## In0.3125Ga0.6875As/AlAs0.875Sb0.125 grown on InP(001)
ML-HSE06 + SOC results
remark: this method failed a lab check
conduction band offset (second layer relative to the first layer): 0.61 eV